Estimated by a model fitted to DFT

tetragonal tin monoxide, indium–magnesium complex (In(Sn)–Mg(Sn)) by estimated DFT-HSE06 => complex binding energy for p-type limit, EF = Ev (positive = bound) 0.08 eV
2H-tungsten disulfide [P63/mmc], carbon–titanium complex (C(S)–Ti(W)) by estimated DFT-HSE06 => complex binding energy for (C(S)-Ti(W))′ formed from C(S)× + Ti(W)′ (positive = bound) 0.2 eV
molybdenite (molybdenum disulphide) [P63/mmc], carbon–zinc complex (C(S)–Zn(Mo)) by estimated DFT-HSE06 => complex binding energy for (C(S)-Zn(Mo))′′′ formed from C(S)′ + Zn(Mo)′′ (positive = bound) -0.21 eV
AlN (aluminum nitride), magnesium–potassium complex (Mg(Al)–K(i)) by estimated DFT-HSE06 => complex binding energy for (Mg(Al)-K(i))× formed from Mg(Al)′ + K(i)• (positive = bound) 0.8 eV
hafnon (hafnium silicate), indium–lutetium complex (In(Si)–Lu(Hf)) by estimated DFT-HSE06 => complex binding energy for n-type limit, EF = Ec (positive = bound) -0.39 eV
3C-SiC [F-43m], interstitial Cu next to interstitial Cu by estimated DFT-HSE06 => complex binding energy for (Cu(i)-Cu(i))•• formed from Cu(i)• + Cu(i)• (positive = bound) -0.15 eV
zinc-blende ZnS [F-43m], Ca on Zn's site next to Sr on Zn's site by estimated DFT-HSE06 => complex binding energy for EF = Ev + Eg/2 (positive = bound) -0.07 eV
α-quartz SiO2 [P3221], F on O's site next to interstitial K by ML-estimated DFT-HSE06 => complex binding energy for p-type limit, EF = Ev (positive = bound) -0.86 eV
wurtzite GaN [P63mc], Mg on Ga's site next to a vacancy of Ga by ML-predicted DFT-HSE06 => complex binding energy for (Mg(Ga)-V(Ga))′′ formed from Mg(Ga)′ + V(Ga)′ (positive = bound) -0.31 eV
polar orthorhombic hafnia [Pca21], arsenic–iron complex (As(O)–Fe(Hf)) by surrogate DFT-HSE06 => complex binding energy for (As(O)-Fe(Hf))′′′ formed from As(O)′ + Fe(Hf)′′ (positive = bound) 0.16 eV
β-Si3N4 [P63/m], As on Si's site next to As on Si's site by surrogate DFT-HSE06 => complex binding energy for (As(Si)-As(Si))′′ formed from As(Si)′ + As(Si)′ (positive = bound) 0.04 eV
tetragonal rutile tin dioxide, iodine–nickel complex (I(O)–Ni(i)) by ML-estimated DFT-HSE06 => complex binding energy for (I(O)-Ni(i))••• formed from I(O)• + Ni(i)•• (positive = bound) -0.54 eV